Neural-network predictions for known or invented materials (not calculations):

Compound; Method; n-SBH [eV]
W(110)–KCl(001) interface; ML-r²SCAN+rVV10 with HSE06 band edges; 2.47
Pb(111) on LaInO3(001) (orthorhombic perovskite structure); ML-r²SCAN+rVV10 with HSE06 band edges; 1.46
Ti(0001)–Sc₂O₃(110) interface; ML-r²SCAN+rVV10 with HSE06 band edges; 1.14
W(110)–MgWO₄(1̄11) interface; ML-r²SCAN+rVV10 with HSE06 band edges; 0.84
Au(111)–MgF₂(100) interface; ML-r²SCAN+rVV10 with HSE06 band edges; 3.25
Hf(0001)–diamond-type C(111) interface; ML-r²SCAN+rVV10 with HSE06 band edges; 4.00
Cd(0001)–Sc₂Si₂O₇(110) interface; ML-r²SCAN+rVV10 with HSE06 band edges; 1.62
Cu(111)–YF₃(001) interface; ML-r²SCAN+rVV10 with HSE06 band edges; 4.50
Ru(0001)–CaTiO₃(100) interface; ML-r²SCAN+rVV10 with HSE06 band edges; 0.27
Co(0001) on CaWO4(001) (scheelite structure); ML-r²SCAN+rVV10 with HSE06 band edges; 1.36
La(001)–α-silicon nitride-type Si₃N₄(101̄0) interface; ML-r²SCAN+rVV10 with HSE06 band edges; 3.35
Bi(0001) on Y2O3(110) (bixbyite structure); ML-r²SCAN+rVV10 with HSE06 band edges; 3.09
CuAu(101)–BaF₂(110) interface; ML-r²SCAN+rVV10 with HSE06 band edges; 4.20
CuPd(110)–PbO(001) interface; ML-r²SCAN+rVV10 with HSE06 band edges; 0.82
Pt(001)–Si-terminated La₂SiO₅(010) interface; ML-r²SCAN+rVV10 with HSE06 band edges; 3.15
Hf(0001)–Li-terminated LiAlO₂(101) interface; ML-r²SCAN+rVV10 with HSE06 band edges; 1.49